Learned estimates of DFT results (not simulated directly)

Q: What does ML-r2SCAN+rVV10 give for MgSnSb2 (I-42d)?
A: The shear modulus is 17.6 GPa.

Task: estimate the ML-HSEsol result for Cs20PdSb3S16F8 (Amm2).
Answer: formation energy -1.57 eV per atom

Q: What does ML-HSE06 with spin–orbit coupling give for the Ga0.875Al0.125P/InP heterojunction on Ge(110) (remark: this method failed a lab check)?
A: The electron barrier from the first layer into the second is -0.25 eV.

Q: What does ML-r2SCAN+rVV10 give for bilayer LaBr2 (remark: this method failed a lab check)?
A: The work of separation is 0.201 J/m².

Q: What does ML-r2SCAN+rVV10 give for a film of F-43m GaAs(110) on P-3m1 ZrS2(0001) (remark: this method failed a lab check)?
A: The work of separation is 0.23 J/m².

Q: What does ML-r2SCAN+rVV10 give for amorphous Sb0.51Se0.29S0.11Te0.09 (remark: a learned potential made the glass)?
A: The Young's modulus is 22.2 GPa.

Q: What does ML-DFT-r2SCAN give for Mn2Ag2HgGeTe4S2 (I-4)?
A: The formation energy is -0.33 eV per atom.

Q: What does ML-DFT-r2SCAN give for the Si(001)–LaIr5 interface?
A: The interface energy is -1.68 J/m².

Q: What does ML-r2SCAN+rVV10 give for the dilute limit of Ni doping in C (carbon) (P63/mmc)?
A: The heat of solution from its element is 5.54 eV.

Task: estimate the ML-DFT-HSE06 result for KInS2 (R-3c).
Answer: estimated band gap 2.95 eV

Task: estimate the ML-DFT-r2SCAN result for the (111) facet of PbY2La (Fm-3m).
Answer: work function 2.89 eV

Q: What does ML-HSE06 with spin–orbit coupling give for the Ge/ZnS heterojunction on Si(110) (remark: this method failed a lab check)?
A: The electron barrier from the first layer into the second is 0.22 eV.

Task: estimate the ML-DFT-r2SCAN result for amorphous lanthanum silicon magnesium oxynitride (Si/(La+Si+Mg) = 0.22, Mg/(La+Si+Mg) = 0.06, N/(N+O) = 0.22) (remark: a learned potential made the glass).
Answer: static dielectric constant 23.1

Task: estimate the ML-r2SCAN and HSE06 result for Hf2ScLiS6 (P-31m).
Answer: static dielectric constant 23.5

Task: estimate the ML-DFT-r2SCAN result for Be7Sc7MgSi2Ge7 (I-4m2).
Answer: estimated band gap 0.00 eV

Q: What does ML-DFT-r2SCAN give for amorphous tantalum aluminum hafnium silicon oxynitride (Al/(Ta+Al+Hf+Si) = 0.23, Hf/(Ta+Al+Hf+Si) = 0.22, Si/(Ta+Al+Hf+Si) = 0.17, N/(N+O) = 0.19) (remark: a learned potential made the glass)?
A: The static dielectric constant is 14.7.